Task: estimate the ML-r²SCAN result for Au₃Si₂ [No. 164].
Answer: rms electron group velocity at EF 9.8 ×10⁵ m/s

Q: What does ML-r²SCAN give for Si₃Ga₂Al [No. 65]?
A: The rms electron group velocity at EF is 9.5 ×10⁵ m/s.

Q: What does ML-r²SCAN give for PdAg₆Au [No. 225]?
A: The rms electron group velocity at EF is 11.8 ×10⁵ m/s.

Q: What does ML-r²SCAN give for Y₂RuGa [No. 123]?
A: The rms electron group velocity at EF is 6.47 ×10⁵ m/s.

Task: estimate the ML-r2SCAN+U result for Ag₃Mg₃BiO₈ [No. 12].
Answer: rms electron group velocity at EF 2.13 ×10⁵ m/s

Q: What does ML-r²SCAN give for La₂Au₂Sb [No. 71]?
A: The rms electron group velocity at EF is 4.36 ×10⁵ m/s.

Q: What does ML-r²SCAN give for Sr₂Pt₄InSb₃ [No. 115]?
A: The rms electron group velocity at EF is 6.12 ×10⁵ m/s.

Task: estimate the ML-r²SCAN result for La₃CrC₃ [No. 63].
Answer: rms electron group velocity at EF 2.97 ×10⁵ m/s

Task: estimate the ML-r²SCAN result for ErAl₁₄Si₃Rh₉ [No. 71].
Answer: rms electron group velocity at EF 4.40 ×10⁵ m/s

Q: What does ML-r2SCAN+rVV10 give for NiTa₂S₆ [No. 12]?
A: The rms electron group velocity at EF is 3.49 ×10⁵ m/s.

Task: estimate the ML-r²SCAN result for Ba₃SrCuAg₄Ir₃ [No. 148].
Answer: rms electron group velocity at EF 3.37 ×10⁵ m/s

Task: estimate the ML-r²SCAN result for Sr₂Pd₂GaAl [No. 72].
Answer: rms electron group velocity at EF 5.49 ×10⁵ m/s